TlNiKCl6 in P312 by ML-r²SCAN+U+rVV10 => electron effective mass in the ab plane 1.2 m_0
tetragonal Cd₂TlNa₃Ge₂Se₈ in No. 82 by ML-r²SCAN+rVV10 => electron effective mass in the ab plane 1.0 m_0
tetragonal ReCs₂IBr₅ in No. 107 by ML-r²SCAN+rVV10 => electron effective mass in the ab plane 2.4 m_0
rhombohedral AcBrClI in No. 160 by ML-r²SCAN+rVV10 => electron effective mass in the ab plane 0.8 m_0
tetragonal VAg₂LiO₄ in No. 82 by ML-r2SCAN => electron effective mass in the ab plane 0.8 m_0
trigonal CuTe₂O₆F₂ in No. 147 by ML-r²SCAN+rVV10 => electron effective mass in the ab plane 2.4 m_0
rhombohedral NpEr₇I₁₂ in No. 148 by ML-r²SCAN+rVV10 => electron effective mass in the ab plane 2.8 m_0
NaLi2In12Bi3S24 in I4mm by ML-r²SCAN+rVV10 => electron effective mass in the ab plane 0.4 m_0
Ca3N2 in P42/nmc by ML-r2SCAN => electron effective mass in the ab plane 0.3 m_0
tetragonal SnMgAs₂ in No. 122 by ML-r2SCAN => electron effective mass in the ab plane 0.09 m_0
tetragonal Nd₂Ge₂O₇ in No. 92 by ML-r2SCAN => electron effective mass in the ab plane 0.5 m_0
trigonal Zn₂La₂Ba₂Se₅O₂₁ in No. 143 by ML-r2SCAN => electron effective mass in the ab plane 0.7 m_0
tetragonal La₂SrO₄ in No. 135 by ML-r2SCAN => electron effective mass in the ab plane 0.8 m_0
hexagonal AmH₃ in No. 176 by ML-r²SCAN+rVV10 => electron effective mass in the ab plane 3 m_0
Ra3Sc2Nb2H2O10 in R-3 by ML-r2SCAN => electron effective mass in the ab plane 2.2 m_0
schafarzikite-type MgSb₂O₄ by ML-r2SCAN => electron effective mass in the ab plane 1.4 m_0